lanthanum disilicate [Pm, no. 6] | ML-r2SCAN, quasi-harmonic to first order | mean linear thermal expansion at 300 K by r2SCAN: 7.4 10⁻⁶/K
ReNbN2 [P-6m2, no. 187], (10-12) facet | ML-r2SCAN | surface energy: 2.09 J/m²
MgAs2O6 [C2/c], (100) surface, from the bulk band edges | ML-r2SCAN | ionization potential: 9.39 eV
antimony [R-3m, no. 166], dilute-limit Pt incorporation | ML-r2SCAN+rVV10 | heat of solution from its element: 0.11 eV
KFr2Cl3 [P-3m1, no. 164] | ML-r2SCAN+rVV10 | mean electron mass: 0.39 electron masses
SnPbTe2 [Pm, no. 6] | ML-r2SCAN+rVV10 | mean lattice thermal conductivity with one isotope of each element at 300 K by the Boltzmann equation in r2SCAN: 1.38 W/(m K)
LuI3O9 [P2_1/c, no. 14] | ML-r2SCAN | mean electron mass: 2.29 electron masses
a-B–C–N (36 at.% B, 28 at.% C and 36 at.% N, 2.970 g/cm3) | ML-r2SCAN (remark: a learned potential made the glass) | static dielectric constant: 9.4
KTl4In5Se10 [I4/mcm] | ML-r2SCAN+rVV10 (remark: without LO-TO splitting) | top optical phonon: 240 cm⁻¹
Bi4P2S3 [P-3m1, no. 164], V_Bi⁰, under bismuth-rich conditions | ML-r2SCAN+rVV10 | defect formation energy: 2.05 eV
AuRb3KCs16F24 [P-3m1, no. 164] | ML-r2SCAN | mean electron mass: 11.1 electron masses
Be4ZnS5 [P2_1, no. 4], (100) facet | ML-r2SCAN+rVV10 | ionization potential: 6.78 eV
Ta2RaCl6 [Fd-3m, no. 227] | ML-r2SCAN | shear modulus: 10.6 GPa
a-Au–Ge–Te (5 at.% Au, 29 at.% Ge and 66 at.% Te) | ML-r2SCAN+rVV10 (remark: a learned potential made the glass) | Young's modulus: 23.5 GPa
1L phosphorene supported on WSi2(110) | ML-r2SCAN+rVV10 | unrelaxed work of separation: 1.93 J/m²
P6_3mc InN(0001)B/P-4m2 InGaP2(100) [zincblende (110)] heterojunction | ML-r2SCAN+rVV10 with HSE06 band edges | valence offset (film less substrate): -0.71 eV